The (211) surface of LaMg4Cu2 (P42/mnm) was studied in ML-RPBE, where its adsorption energy of NH3 by RPBE equals -0.65 eV.
Al at infinite dilution in Mo was studied in ML-r2SCAN, where its heat of solution from its element equals -0.65 eV.
(ZrO2)0.475(HfO2)0.395(La2O3)0.13 glass was studied in ML-r²SCAN with HSE06's shift (remark: a learned potential made the glass; this method failed a lab check), where its estimated Tauc gap equals 5.27 eV.
MnCuBe6 (P4/mmm) was studied in ML-r2SCAN, where its formation energy equals -0.09 eV per atom.
Sr9Fe2H4N24O30 (Cc) was studied in ML-r²SCAN+rVV10, where its formation energy equals -1.24 eV per atom.
Within ML-r²SCAN+rVV10, the (113) surface of K2InCl3 (Pmmn) is found to have a surface energy of 0.23 J/m².
HfSiO4(100) [I41/amd] on top of InGaAs2(001) [P-4m2] [zincblende (100)] was studied in ML-r²SCAN+rVV10 with HSE06 band edges, where its valence offset (film less substrate) equals -4.86 eV.
Ti4Mn2VRh4 (C2/m) was studied in ML-r2SCAN, where its estimated band gap equals 0.00 eV.
Within ML-r²SCAN+rVV10, La3Cu4 (Cmmm) is found to have a formation energy of -0.12 eV per atom.
O replacing Se in CuInSe2 (I-42d) was studied in ML-r²SCAN with HSE06 band edges (remark: further charges may be stable), where its transition level above valence band (0/-1) equals 1.14 eV.
Within ML-HSEsol, LaLu15Zr16O56 (C2) is found to have an estimated band gap of 5.88 eV.
O vacancy in Y3ScO6 (R-3) (in the growth that favours it most) was studied in ML-r²SCAN with HSE06 band edges (remark: further charges may be stable), where its formation energy with Fermi level in mid gap equals -0.75 eV.
Li2TbYTe4 (P2/m) was studied in ML-r²SCAN+rVV10, where its bulk modulus equals 37.6 GPa.
Within ML-r²SCAN with HSE06 band edges, Pm replacing Ca in minrecordite (CaZn(CO3)2) (remark: further charges may be stable; 4f levels left out) is found to have a transition level above valence band (+1/0) of 5.02 eV.
Within an ML model of the study of adsorption in HSE06 (starting from r²SCAN's structures), the (10-10) SrNd5Al3 surface (P63/mcm) is found to have an adsorption energy of S by HSE06 of -3.59 eV.
the (11-1) Sr16HfSn7O32 surface (C2/m) was studied in ML-r2SCAN, where its surface energy equals 1.04 J/m².
Within ML-r2SCAN, PaAlB4C5 (P42/mcm) is found to have a bulk modulus of 206 GPa.
the interface of ZnTe with AlAs1−xSbx (x = 0.3125) on a (110) InP substrate was studied in ML-HSE06 with spin–orbit coupling (remark: this method failed a lab check), where its hole barrier from the first layer into the second equals 0.13 eV.
Mg migration by the vacancy mechanism in Mg2Ni (I4/mmm) (path: the easiest) was studied in ML-r²SCAN on a learned potential's paths, where its migration barrier equals 0.30 eV.
Within ML-r2SCAN, PdCr2O6 (Cmmm) is found to have a formation energy of -1.56 eV per atom.
Within ML-r²SCAN+U, MnSiAs2O6 (P-1) is found to have a mean electron effective mass of 1.71 electron masses.
Within ML-HSE06, (SiO2)0.767(Al2O3)0.163(SrO)0.07 glass (remark: a learned potential made the glass) is found to have an estimated gap with tail states of 5.77 eV.
Within ML-r2SCAN, BaNbF6 (P-1) is found to have a shear modulus of 20.0 GPa.
An O-on-Nb antisite in YHfNbO6 (P2/c) (in the growth that favours it most) was studied in ML-r²SCAN+rVV10 with HSE06 band edges (remark: further charges may be stable), where its formation energy with Fermi level in mid gap equals 5.23 eV.
LaAgTe2 (P4/nmm) was studied in ML-r2SCAN, where its formation energy equals -1.19 eV per atom.
Si0.92La0.05Ti0.03O1.202N0.515 glass was studied in ML-r2SCAN (remark: a learned potential made the glass), where its formation energy equals -2.31 eV/atom.
The (11-1) surface of C12B10 (P21/c) was studied in ML-r²SCAN+rVV10, where its surface energy equals 2.38 J/m².
Within ML-r2SCAN, TiGa2Au (P4/nmm) is found to have a bulk modulus of 122 GPa.
amorphous Si48Ta47Y5 oxide was studied in ML-r2SCAN (remark: a learned potential made the glass), where its formation energy equals -2.97 eV/atom.
SrMn2O4 (P21/c) was studied in ML-r²SCAN+U, where its estimated band gap equals 2.23 eV.
Sc on Na's site in Na3Sc3AlNO10 (P21) was studied in ML-DD-RSH-CAM (remark: further charges may be stable), where its transition level above valence band (+1/0) equals 4.76 eV.
Within ML-r2SCAN, Y4PtO4(PO4)3 (R3) is found to have a formation energy of -2.89 eV per atom.